Estimates for ideal, clean interfaces

Compound & Theory & Remark & Result \\
\hline
LaOBr (001) (P4/nmm) covered by SrHfO3 (010) (Pnma) & ML-r2SCAN+rVV10 & - & work per unit area to separate the interface into two free surfaces 0.55 J/m2 \\
ZrMo2O8 (20-1) (C2/c) covered by AlP (111)A (F-43m) & ML-r2SCAN+rVV10 & - & work per unit area to separate the interface into two free surfaces 1.49 J/m2 \\
Fm-3m Th(111) on F-43m InSb(111)A & ML-r2SCAN+rVV10 & this method failed a lab check: work of separation & work per unit area to separate the interface into two free surfaces 1.78 J/m2 \\
P21/m PbTi3O7(100) on I4/mmm RbAgO(110) & ML-r2SCAN+rVV10 & - & work per unit area to separate the interface into two free surfaces 0.81 J/m2 \\
ThCu2P2 (10-11) (P-3m1) covered by Mo (111) (Im-3m) & ML-r2SCAN+rVV10 & this method failed a lab check: work of separation & work per unit area to separate the interface into two free surfaces 2.84 J/m2 \\
BaBiO3 (10-1) (C2/m) covered by TiRe (110) (Pm-3m) & ML-r2SCAN+rVV10 & this method failed a lab check: work of separation & work per unit area to separate the interface into two free surfaces 3.89 J/m2 \\
Ac (100) (Fm-3m) covered by MoP2 (111) (Cmc2_1) & ML-r2SCAN+rVV10 & - & work per unit area to separate the interface into two free surfaces 2.56 J/m2 \\
MnPt (101) (P4/mmm) covered by ScPd3 (111) (Pm-3m) & ML-r2SCAN+rVV10 & - & work per unit area to separate the interface into two free surfaces 3.8 J/m2 \\
V (110) on top of YPO4 (100) & ML-r2SCAN+rVV10 & this method failed a lab check: a work of adhesion's change between two substrates & reversible work per unit area to separate the interface into two free surfaces 1.28 J/m2 \\
Rh (111) (Fm-3m) covered by LaMg3 (111) (Fm-3m) & ML-r2SCAN+rVV10 & - & work per unit area to separate the interface into two free surfaces 3.78 J/m2 \\
MnIr (112) (P4/mmm) covered by NbPd3 (001) (I4/mmm) & ML-r2SCAN+rVV10 & - & work per unit area to separate the interface into two free surfaces 4.41 J/m2 \\
FeCo (110) (Pm-3m) covered by Li (110) (Im-3m) & ML-r2SCAN+rVV10 & - & work per unit area to separate the interface into two free surfaces 2.21 J/m2 \\
Mg (10-11) (P6_3/mmc) covered by CuAl2 (211) (I4/mcm) & ML-r2SCAN+rVV10 & - & work per unit area to separate the interface into two free surfaces 1.84 J/m2 \\
Nb5Si3 (101) (I4/mcm) covered by YbHg (110) (Pm-3m) & ML-r2SCAN+rVV10 & - & work per unit area to separate the interface into two free surfaces 2.5 J/m2 \\
TbPO4 (110) (I4_1/amd) covered by TbZn (111) (Pm-3m) & ML-r2SCAN+rVV10 & this method failed a lab check: work of separation & work per unit area to separate the interface into two free surfaces 1.46 J/m2 \\
Hf2S (0001) (P6_3/mmc) covered by TiAl (101) (P4/mmm) & ML-r2SCAN+rVV10 & - & work per unit area to separate the interface into two free surfaces 3.65 J/m2 \\
K2Se3 (110) (Cmc2_1) covered by PtSe2 (0001) (P-3m1) & ML-r2SCAN+rVV10 & this method failed a lab check: work of separation & work per unit area to separate the interface into two free surfaces 0.33 J/m2 \\
Ni2In3 (0001) (P-3m1) covered by V3Si (111) (Pm-3n) & ML-r2SCAN+rVV10 & - & work per unit area to separate the interface into two free surfaces 3.09 J/m2 \\
Li3P (10-10) (P6_3/mmc) covered by Y5Si3 (0001) (P6_3/mcm) & ML-r2SCAN+rVV10 & this method failed a lab check: work of separation & work per unit area to separate the interface into two free surfaces 1.4 J/m2 \\
Pt2Si3 (10-10) (P6_3/mmc) covered by Hf (0001) (P6_3/mmc) & ML-r2SCAN+rVV10 & - & work per unit area to separate the interface into two free surfaces 3.71 J/m2 \\
SiC (110) (F-43m) covered by LaMg3 (110) (Fm-3m) & ML-r2SCAN+rVV10 & this method failed a lab check: work of separation & work per unit area to separate the interface into two free surfaces 2.78 J/m2 \\
ThIr5 (10-10) (P6/mmm) covered by Y2C3 (110) (I-43d) & ML-r2SCAN+rVV10 & - & work per unit area to separate the interface into two free surfaces 3.57 J/m2 \\
RbHoSe2 (10-14) (R-3m) covered by Na2Te (110) (Fm-3m) & ML-r2SCAN+rVV10 & - & work per unit area to separate the interface into two free surfaces 0.36 J/m2 \\
Ni3Si (111) (Pm-3m) covered by Nb (110) (Im-3m) & ML-r2SCAN+rVV10 & - & work per unit area to separate the interface into two free surfaces 4.56 J/m2 \\
Hf5Ge3 (10-10) (P6_3/mcm) covered by Nb2Se (100) (C2/m) & ML-r2SCAN+rVV10 & - & work per unit area to separate the interface into two free surfaces 2.87 J/m2 \\
As2Te3 (001) (C2/m) covered by HfS2 (0001) (P-3m1) & ML-r2SCAN+rVV10 & - & work per unit area to separate the interface into two free surfaces 0.27 J/m2 \\
YScO3 (100) (Pnma) covered by SrMoO4 (001) (I4_1/a) & ML-r2SCAN+rVV10 & - & work per unit area to separate the interface into two free surfaces 1.14 J/m2 \\
Ti4O5 (101) (I4/m) covered by Ti (0001) (P6_3/mmc) & ML-r2SCAN+rVV10 & - & work per unit area to separate the interface into two free surfaces 4.03 J/m2 \\
Mo3Ge (100) (Pm-3n) covered by ZrRh3 (100) (Pm-3m) & ML-r2SCAN+rVV10 & - & work per unit area to separate the interface into two free surfaces 5.13 J/m2 \\
ScNi2 (100) (Fd-3m) covered by TiC (100) (Fm-3m) & ML-r2SCAN+rVV10 & - & work per unit area to separate the interface into two free surfaces 3.1 J/m2 \\
Nb (110) (Im-3m) covered by HfGe2 (021) (Cmcm) & ML-r2SCAN+rVV10 & - & work per unit area to separate the interface into two free surfaces 3.38 J/m2 \\
CdS (11-20) (P6_3mc) covered by PdGa (100) (P2_13) & ML-r2SCAN+rVV10 & this method failed a lab check: work of separation & work per unit area to separate the interface into two free surfaces 1.16 J/m2 \\